Calculated results with some random noise added

At the approximate HSE06 level, oxygen-site fluorine complexed with oxygen-site fluorine (F_O–F_O) in cubic scandium sesquioxide shows a binding energy (positive if they attract) (F_O(0) + F_O(0) → F_O–F_O(0)) of -0.24 eV.
At the approximate HSE06 level, interstitial hydrogen complexed with gallium-site calcium (H_i–Ca_Ga) in monoclinic gallium sesquioxide shows a binding energy (positive if they attract) (Ca_Ga(0) + H_i(+1) → Ca_Ga–H_i(+1)) of 0.52 eV.
At the approximate HSE06 level, a vacant selenium site complexed with selenium-site chlorine (Va_Se–Cl_Se) in zinc-blende ZnSe (F-43m) (remark: the host may rearrange around Cl_Se–v_Se(0)) shows a binding energy (positive if they attract) (between neutral defects) of 0.66 eV.
At the approximate HSE06 level, interstitial hydrogen complexed with a vacant silicon site (H_i–Va_Si) in 4H-carborundum (remark: v_Si–H_i can rearrange into a lower defect; v_Si can rearrange into a lower defect) shows a binding energy (positive if they attract) (v_Si(-2) + H_i(-1) → v_Si–H_i(-3)) of 4.04 eV.
At the approximate HSE06 level, interstitial lithium complexed with silicon-site zirconium (Li_i–Zr_Si) in quartz (silicon(IV) oxide) (P3221) (remark: the host may rearrange around Zr_Si–Li_i(-1); the host may rearrange around Li_i(-1)) shows a binding energy (positive if they attract) (Zr_Si(0) + Li_i(-1) → Zr_Si–Li_i(-1)) of 1.16 eV.
At the approximate HSE06 level, Sc on Al's site next to a vacancy of N in wurtzite AlN (P63mc) shows a binding energy (positive if they attract) (Sc_Al(0) + v_N(+2) → Sc_Al–v_N(+2)) of 0.57 eV.
According to approximate HSE06, hafnium-site silicon complexed with hafnium-site calcium (Si_Hf–Ca_Hf) in monoclinic hafnium(IV) oxide (P21/c) (remark: the host may rearrange around Ca_Hf–Si_Hf(0); the host may rearrange around Ca_Hf(0)) has a binding energy (positive if they attract) (Ca_Hf(0) + Si_Hf(0) → Ca_Hf–Si_Hf(0)) of 1.94 eV.
At the approximate HSE06 level, the oxygen self-interstitial complexed with zirconium-site niobium (O_i–Nb_Zr) in monoclinic zirconium(IV) oxide (P21/c) shows a binding energy (positive if they attract) (Nb_Zr(0) + O_i(-2) → Nb_Zr–O_i(-2)) of 0.39 eV.
At the approximate HSE06 level, interstitial hydrogen complexed with interstitial hydrogen (H_i–H_i) in β-trisilicon tetranitride shows a binding energy (positive if they attract) (Fermi level at the conduction band's bottom) of -0.12 eV.
According to approximate HSE06, hafnium-site titanium complexed with zirconium-site aluminum (Ti_Hf–Al_Zr) in monoclinic ordered Hf0.5Zr0.5O2 (Pc) (an ordered alloy) has a binding energy (positive if they attract) (Al_Zr(-1) + Ti_Hf(-2) → Al_Zr–Ti_Hf(-3)) of -0.28 eV.
At the approximate HSE06 level, a vacant oxygen site complexed with nitrogen on the oxygen site (Va_O–N_O) in sinoite (disilicon dinitride oxide) shows a binding energy (positive if they attract) (N_O(0) + v_O(0) → N_O–v_O(0)) of 0.13 eV.
According to approximate HSE06, oxygen-site fluorine complexed with oxygen-site fluorine (F_O–F_O) in tetragonal rutile tin(IV) oxide has a binding energy (positive if they attract) (F_O(+1) + F_O(+1) → F_O–F_O(+2)) of -0.33 eV.
At the approximate HSE06 level, boron-site beryllium complexed with boron-site beryllium (Be_B–Be_B) in h-boron nitride (P63/mmc) shows a binding energy (positive if they attract) (Be_B(0) + Be_B(0) + h⁺ → Be_B–Be_B(+1)) of 0.61 eV.
According to approximate HSE06, a vacant magnesium site complexed with magnesium-site gallium (Va_Mg–Ga_Mg) in rock-salt magnesium monoxide has a binding energy (positive if they attract) (Ga_Mg(+1) + v_Mg(-1) → Ga_Mg–v_Mg(0)) of 0.72 eV.
According to approximate HSE06, interstitial chlorine complexed with substitutional selenium (Cl_i–Se_Si) in diamond cubic elemental silicon (Fd-3m) has a binding energy (positive if they attract) (Fermi level at mid-gap) of 1.32 eV.
According to approximate HSE06, silicon-site antimony complexed with germanium-site phosphorus (Sb_Si–P_Ge) in zinc-blende Si0.5Ge0.5 (an ordered alloy) has a binding energy (positive if they attract) (P_Ge(+1) + Sb_Si(+1) + 2 e⁻ → P_Ge–Sb_Si(0)) of 0.96 eV.